Estimates, from a fitted model

Columns: ML-estimated conductivity effective mass of electrons [m₀]; ML-estimated volume per atom [Å³/atom]; ML-estimated hardness [gigapascals]
KSe: 0.47 35.3 0.69
Pb0.6Sn0.4Se (Fm-3m): 0.051 28.2 0.54
Na5DyS2O8: 0.68 13.42 2.7
BGaSb2 (F-43m): 0.23 22.6 6.8
Cd1.15In1.7Sn0.12Si0.03O4: 0.23 13.22 6.5
InAs0.49Sb0.51: 0.018 30.9 3.1
Co3 Cs10 I16: 8 46.7 0.62
In0.9Ga0.1As: 0.024 27.3 3.9
Ca0.08Mg1.92Si (Fm-3m): 0.40 21.5 5.3
In1 Li3 S3: 0.40 19.74 1.9
Ba1 S4 Yb2: 2.1 24.6 2.9
Cr2Tl4S5: 0.79 23.4 1.2
Ba1 Cl4 Cu1: 17 26.0 1.1
ScGaZn3As4: 0.33 20.7 4.6
La4 S11 Sn1 Tm2: 0.9 22.7 3.2
Pd0.95Pt0.05Se2 (Pbca): 0.42 21.1 2.1
Ba2 Cu5 O10 Y2: 1.5 13.36 5.8
Cd1.15In1.7Sn0.1455N0.0045O4: 0.22 13.24 6.5
BiSeCl (bismuth selenide chloride): 0.38 27.4 0.79
Ag1 Au1 S2: 0.36 20.1 1.0
In0.91B0.09N: 0.08 14.37 9
CuPS2: 1.1 18.44 3.1
Sn0.59Pb0.41Se: 0.073 27.8 0.54
C1 Cd2: 0.11 16.28 3.7
Cr2PtS4: 1.0 16.81 4.9
Al1 In7 O14 Zn2: 0.24 12.27 9
SiSn0.1C0.9: 0.45 11.33 23
ordered In0.5Al0.5Sb: 0.070 31.2 3.3
Al2 Li3 N3: 0.51 9.40 10
Na0.6K0.4Br: 0.37 30.3 0.12
Ni0.9Co0.1Rh2Se4: 0.46 17.78 3.8
Bi1 I18 Ta3: 1.4 40.1 0.9